Values estimated by a neural network for known or invented materials.

amorphous Si59Mg27B14 oxynitride with 23% N was studied in ML-r²SCAN+rVV10 (remark: a learned potential made the glass), where its density equals 2.61 g/cm³.
Within ML-r²SCAN+rVV10, amorphous Ge₀.₅₆Hf₀.₂₈Te₀.₀₉Si₀.₀₇Ox (remark: a learned potential made the glass) is found to have a density of 5.31 g/cm³.
Within ML-r²SCAN+rVV10, amorphous B₀.₅₉Bi₀.₂Y₀.₁₄Sn₀.₀₇O₁.₅₄ (remark: a learned potential made the glass) is found to have a density of 4.82 g/cm³.
Within ML-r²SCAN+rVV10, amorphous Zn46Ag36Sn18 oxide (remark: a learned potential made the glass) is found to have a density of 6.64 g/cm³.
amorphous zirconium silicon oxynitride (Zr₀.₅₇Si₀.₄₃O₁.₇₁₄N₀.₁₉) was studied in ML-r²SCAN+rVV10 (remark: a learned potential made the glass), where its density equals 4.18 g/cm³.
Within ML-r²SCAN+rVV10, amorphous silicon aluminum zirconium oxynitride (Si₀.₈₂Al₀.₁₁Zr₀.₀₇O₀.₄₈₁N₀.₉₇₆) (remark: a learned potential made the glass) is found to have a density of 3.13 g/cm³.
amorphous Hf43Mg37Mo20 oxide was studied in ML-r²SCAN+rVV10 (remark: a learned potential made the glass), where its density equals 6.76 g/cm³.
amorphous Se₀.₉₂S₀.₀₈ was studied in ML-r²SCAN+rVV10 (remark: a learned potential made the glass), where its density equals 4.02 g/cm³.
Within ML-r²SCAN+rVV10, amorphous Ge28Se68S4 (remark: a learned potential made the glass) is found to have a density of 4.03 g/cm³.
Within ML-r²SCAN+rVV10, amorphous Te43Ga26Sn31 (remark: a learned potential made the glass) is found to have a density of 5.71 g/cm³.
amorphous In84Ag16 oxide was studied in ML-r²SCAN+rVV10 (remark: a learned potential made the glass), where its density equals 7.00 g/cm³.
Within ML-r²SCAN+rVV10, amorphous Ti₀.₆₁Hf₀.₂₆Nb₀.₁₃O₂.₀₆ (remark: a learned potential made the glass) is found to have a density of 5.55 g/cm³.
Within ML-r²SCAN+rVV10, amorphous Hf₀.₄₃Al₀.₃₈Bi₀.₁₉O₁.₇₂ (remark: a learned potential made the glass) is found to have a density of 7.45 g/cm³.
Within ML-r²SCAN, amorphous Fe₀.₈₄B₀.₀₇Nb₀.₀₅Co₀.₀₄ (remark: a learned potential made the glass) is found to have a density of 7.69 g/cm³.
Within ML-r²SCAN+rVV10, amorphous Ta₀.₇₄Sr₀.₁₄B₀.₁₂O₂.₁₇ (remark: a learned potential made the glass) is found to have a density of 6.79 g/cm³.
amorphous Mg90Al10 oxide was studied in ML-r²SCAN+rVV10 (remark: a learned potential made the glass), where its density equals 2.94 g/cm³.
amorphous hafnium zirconium oxynitride (Hf₀.₇₈Zr₀.₂₂O₁.₇₁₄N₀.₁₉) was studied in ML-r²SCAN+rVV10 (remark: a learned potential made the glass), where its density equals 8.77 g/cm³.
amorphous Se₀.₆₈Te₀.₂₆Si₀.₀₆ was studied in ML-r²SCAN+rVV10 (remark: a learned potential made the glass), where its density equals 4.56 g/cm³.
amorphous Zr38Cu62 was studied in ML-r²SCAN (remark: a learned potential made the glass), where its density equals 7.68 g/cm³.
Within ML-r²SCAN, amorphous Cu74Au26 (remark: a learned potential made the glass) is found to have a density of 11.85 g/cm³.
amorphous W₀.₅₄Al₀.₃₇La₀.₀₉ was studied in ML-r²SCAN (remark: a learned potential made the glass), where its density equals 11.33 g/cm³.
Within ML-r²SCAN+rVV10, amorphous silicon tantalum oxynitride (Si₀.₈₅Ta₀.₁₅O₀.₈₁N₀.₈₄₃) (remark: a learned potential made the glass) is found to have a density of 3.88 g/cm³.
amorphous Ge16Sb37S47 was studied in ML-r²SCAN+rVV10 (remark: a learned potential made the glass), where its density equals 4.26 g/cm³.
Within ML-r²SCAN, amorphous W₀.₈₁Cu₀.₁₉ (remark: a learned potential made the glass) is found to have a density of 16.65 g/cm³.
amorphous Fe₀.₆₃Ni₀.₃₁Nb₀.₀₆ was studied in ML-r²SCAN (remark: a learned potential made the glass), where its density equals 8.15 g/cm³.
amorphous Ga₀.₄₄Zn₀.₄₁Sn₀.₁₅O₁.₃₇ was studied in ML-r²SCAN+rVV10 (remark: a learned potential made the glass), where its density equals 5.63 g/cm³.
Within ML-r²SCAN+rVV10, amorphous Zn₀.₆₅Sn₀.₁₅Mg₀.₁₃W₀.₀₇O₁.₂₉ (remark: a learned potential made the glass) is found to have a density of 5.80 g/cm³.
Within ML-r²SCAN+rVV10, amorphous Pb₀.₉₁Si₀.₀₉O₁.₀₉ (remark: a learned potential made the glass) is found to have a density of 7.77 g/cm³.
amorphous Zn41Hf38In21 oxide was studied in ML-r²SCAN+rVV10 (remark: a learned potential made the glass), where its density equals 7.59 g/cm³.
amorphous W-N-P (20 at.% N and 10 at.% P, balance W) was studied in ML-r²SCAN (remark: a learned potential made the glass), where its density equals 15.80 g/cm³.
Within ML-r²SCAN, amorphous Fe₀.₈₈B₀.₀₆Si₀.₀₆ (remark: a learned potential made the glass) is found to have a density of 7.36 g/cm³.
amorphous Ga₀.₅₁Sb₀.₂₆Ge₀.₂₃ was studied in ML-r²SCAN+rVV10 (remark: a learned potential made the glass), where its density equals 5.64 g/cm³.